These calculated values have been blurred a little, so none is exact

* monoclinic ZrO2 (P21/c), Sc on Zr's site next to Ti on Zr's site: approximate HSE06 (remark: the host may rearrange around Sc_Zr–Ti_Zr(+1)) (+1/0) charge transition level above the VBM 0.52 eV
* zinc blende indium monophosphide, complex of a Si-for-In substitution and a Mg-for-In substitution: approximate HSE06 pair binding energy (positive means attraction) for neutral defects 1.7 eV
* baddeleyite-type hafnium dioxide, complex of a Ti-for-Hf substitution and a Lu-for-Hf substitution: approximate HSE06 pair binding energy (positive means attraction) for Lu_Hf (q = -1) + Ti_Hf (q = -1) → (Lu_Hf–Ti_Hf) (q = -2) -0.2 eV
* c-elemental silicon, complex of S on a lattice site and Au on a lattice site: approximate HSE06 pair binding energy (positive means attraction) for Au_Si (q = -1) + S_Si (q = +1) → (Au_Si–S_Si) (q = 0) 1.92 eV
* zircon-type hafnium(IV) silicate, complex of a P-for-Si substitution and a N-for-O substitution: approximate HSE06 (remark: N_O–P_Si(-4) has rearranged away from the named sites; some electrons of N_O–P_Si(-4) may be the host's own) (-2/-4) charge transition level above the VBM 7.16 eV
* HfZrO4 (Pc), Ta on Hf's site next to interstitial O, an ordered alloy: approximate HSE06 (remark: the host may rearrange around Ta_Hf–O_i(+3); the host may rearrange around O_i(+2)) pair binding energy (positive means attraction) for Ta_Hf (q = +1) + O_i (q = +2) → (Ta_Hf–O_i) (q = +3) -0.27 eV
* diamond-cubic germanium (Fd-3m), complex of an interstitial F atom and S on a lattice site: approximate HSE06 pair binding energy (positive means attraction) for n-type limit, E_F = E_c 0.44 eV
* hexagonal gallium mononitride, complex of a Ga vacancy and a Cd-for-Ga substitution: approximate HSE06 (remark: Cd_Ga–v_Ga(0) can rearrange into a lower defect; the host may rearrange around Cd_Ga–v_Ga(0); Cd_Ga–v_Ga can rearrange into a lower defect) pair binding energy (positive means attraction) for Cd_Ga (q = -1) + V_Ga (q = +1) → (Cd_Ga–V_Ga) (q = 0) 1.51 eV
* zinc blende Si0.5Ge0.5 (F-43m), complex of an interstitial F atom and a C-for-Si substitution, ordered alloy phase: approximate HSE06 (remark: C_Si–F_i(-1) can rearrange into a lower defect; C_Si(0) can rearrange into a lower defect; F_i can rearrange into a lower defect) pair binding energy (positive means attraction) for C_Si (q = 0) + F_i (q = -1) → (C_Si–F_i) (q = -1) 0.07 eV
* TaN (P-6m2), Si migration by the vacancy mechanism, WC-type, on Ta's site, paired with a vacancy of Ta: approximate r2SCAN migration barrier within the (0 0 1) plane 3.92 eV
* cubic cadmium(II) telluride, complex of a P-for-Te substitution and a Ga-for-Cd substitution: approximate HSE06 pair binding energy (positive means attraction) for E_F = E_v + E_g/2 0.64 eV
* zinc blende gallium(III) antimonide (F-43m), S_i migration, neutral: approximate HSE06 (remark: The final single points moved r2SCAN's barrier by -0.23 eV, so it depends on the k-points, or on which electronic state a run finds) energy barrier for three-dimensional migration 0.78 eV
* rhombohedral lanthanum aluminum oxide (R-3c), Ga_i migration, +1 charge state: approximate r2SCAN energy barrier for three-dimensional migration 0.93 eV
* quartz (silicon(IV) oxide) (P3_221), complex of an O vacancy and an As-for-Si substitution: approximate HSE06 (remark: the host may rearrange around As_Si–v_O(+1)) (+1/0) charge transition level below the CBM 2.53 eV
* β-trisilicon tetranitride, complex of a N vacancy and a Hf-for-Si substitution: approximate HSE06 pair binding energy (positive means attraction) for Hf_Si (q = -1) + V_N (q = -1) → (Hf_Si–V_N) (q = -2) 2.11 eV
* zircon-type ZrSiO4, complex of an Y-for-Zr substitution and an Al-for-Si substitution: approximate HSE06 pair binding energy (positive means attraction) for Fermi level at the host's own trapped electron's level -0.5 eV
* alpha-aluminium oxide (R-3c), complex of a La-for-Al substitution and a C-for-Al substitution: approximate HSE06 (remark: C_Al–La_Al(-3) has rearranged away from the named sites; C_Al–La_Al(-4) has rearranged away from the named sites; the host may rearrange around C_Al–La_Al(-4); C_Al–La_Al(-4) may not be converged) (-3/-4) charge transition level above the VBM 6.97 eV
* quartz-type germanium oxide, complex of a Si-for-Ge substitution and a N-for-O substitution: approximate HSE06 pair binding energy (positive means attraction) for N_O (q = -1) + Si_Ge (q = 0) → (N_O–Si_Ge) (q = -1) -0.51 eV
* cubic Y2O3 (Ia-3), Si on Y's site next to Zr on Y's site: approximate HSE06 (+2/0) charge transition level above the VBM 4.19 eV
* beta-Ga2O3 (C2/m), Ga vacancy: approximate HSE06 (remark: v_Ga(+2) can rearrange into a lower defect; the host may rearrange around v_Ga(+2); v_Ga(+1) can rearrange into a lower defect; the host may rearrange around v_Ga(+1); v_Ga can rearrange into a lower defect) (+2/+1) charge transition level above the VBM 0.15 eV
* fcc aluminium (Fm-3m), vacancy-assisted diffusion of substitutional Au on Al sites: approximate r2SCAN energy barrier for three-dimensional migration 0.96 eV
* wurtzite aluminium nitride, Ge-for-Al substitution: approximate HSE06 (+1/-1) charge transition level above the VBM 4.58 eV
* wurtzite zinc monoxide (P6_3mc), vacancy-assisted diffusion of substitutional Be on Zn sites, -2 charge state: approximate HSE06 energy barrier for three-dimensional migration 1.67 eV
* indium gallium zinc oxide (InGaZnO4) (P2/m), complex of a N-for-O substitution and a Li-for-Zn substitution, ordered alloy phase: approximate HSE06 pair binding energy (positive means attraction) for neutral defects 0.63 eV
* B1 magnesium monoxide, complex of a Na-for-Mg substitution and an Al-for-Mg substitution: approximate HSE06 pair binding energy (positive means attraction) for Al_Mg (q = +1) + Na_Mg (q = -1) → (Al_Mg–Na_Mg) (q = 0) 0.65 eV
* fluorite-type calcium difluoride (Fm-3m), vacancy-assisted diffusion of substitutional O on F sites, neutral: approximate r2SCAN energy barrier for three-dimensional migration 1.08 eV
* 2H-tungsten(IV) sulfide (P6_3/mmc), complex of an interstitial H atom and an O-for-S substitution: approximate HSE06 (remark: at or just beyond a band edge in HSE06) (0/-1) charge transition level above the VBM 1.65 eV
* bixbyite indium sesquioxide (Ia-3), complex of a Sn-for-In substitution and a N-for-O substitution: approximate HSE06 pair binding energy (positive means attraction) for N_O (q = 0) + Sn_In (q = +1) → (N_O–Sn_In) (q = +1) 0.37 eV
* zinc blende gallium monoarsenide (F-43m), complex of a Zn-for-Ga substitution and an O-for-As substitution: approximate HSE06 pair binding energy (positive means attraction) for O_As (q = +1) + Zn_Ga (q = -1) → (O_As–Zn_Ga) (q = 0) 1.14 eV
* cubic scandium(III) oxide, complex of an O vacancy and a F-for-O substitution: approximate HSE06 pair binding energy (positive means attraction) for F_O (q = +1) + V_O (q = 0) → (F_O–V_O) (q = +1) 0.38 eV
* wurtzite beryllium monoxide (P6_3mc), Au_i migration, +1 charge state: approximate HSE06 migration barrier within the (0 0 1) plane 1.3 eV
* zinc blende aluminium arsenide (F-43m), complex of an As vacancy and an Al vacancy: approximate HSE06 (remark: v_Al can rearrange into a lower defect) pair binding energy (positive means attraction) for neutral defects 3.13 eV